These calculated values have been blurred a little, so none is exact.

For the copper interstitial at the interface between Al0.5Ga0.5As and the GaAs(001) substrate (1.56×10¹⁴ per cm²), the E_seg (relative to bulk Al0.5Ga0.5As) expected from approximate r2SCAN is about 0.01 eV.
The approximate r2SCAN prediction for the impurity energy at the interface relative to the Ge interior of Sb in place of Ge or Si at the interface of Ge on Si(111) (1.95×10¹⁴ per cm²) is about -0.22 eV.
With the approximate r2SCAN functional, the E_seg (relative to bulk In0.5Ga0.5As) for an interfacial Sn impurity occupying the Al, Ga or In site in the In0.5Al0.5As-on-In0.5Ga0.5As(001) heterostructure (1.44×10¹⁴ per cm²) works out to 0.0 eV.
The E_seg (relative to bulk In0.5Ga0.5P) obtained with approximate r2SCAN for Se in place of As or P at the interface of In0.5Ga0.5P on GaAs(001) (1.56×10¹⁴ per cm²) is about 0.04 eV.
Method: approximate r2SCAN; property: impurity energy at the interface relative to the Si interior; structure: Sb_Ge or Sb_Si at the Si0.75Ge0.25/Si(001) interface (0.84×10¹⁴ per cm²) (remark: the alloy is an ordered stand-in); value: 0.00 eV.
For reference, the approximate r2SCAN E_seg (relative to bulk GaAs) for the hydrogen interstitial at the interface between Al0.25Ga0.75As and the GaAs(001) substrate (1.56×10¹⁴ per cm²) is -0.06 eV.
Approximate r2SCAN predicts the E_seg (relative to bulk GaAs) for Be in place of Al or Ga at the interface of AlAs on GaAs(001) (1.56×10¹⁴ per cm²) to be 0.1 eV.
Based on approximate r2SCAN, the E_seg (relative to bulk Si0.5Ge0.5) for Ga_Ge or Ga_Si at the Si0.5Ge0.5/Si(001) interface (1.69×10¹⁴ per cm²) (remark: the alloy is an ordered stand-in) is estimated at about 0.0 eV.
In the approximate r2SCAN description of an interfacial Sn impurity occupying the Al, Ga or In site in the In0.5Al0.5As-on-In0.5Ga0.5As(001) heterostructure (1.44×10¹⁴ per cm²), the E_seg (relative to bulk In0.5Ga0.5As) is about 0.12 eV.
At the approximate r2SCAN level, the E_seg (relative to bulk AlAs) for Sb in place of As at the interface of AlAs on GaAs(001) (0.78×10¹⁴ per cm²) is about -0.27 eV.
If approximate r2SCAN is used for Zn_Ge or Zn_Si at the Si0.5Ge0.5/Si(111) interface (0.65×10¹⁴ per cm²) (remark: the alloy is an ordered stand-in), the resulting E_seg (relative to bulk Si0.5Ge0.5) is 0.0 eV.
Here the E_seg (relative to bulk In0.5Al0.5P) for As substituting for P at the In0.5Al0.5P/In0.5Ga0.5P(001) heterointerface (1.55×10¹⁴ per cm²) is given by approximate r2SCAN as -0.07 eV.
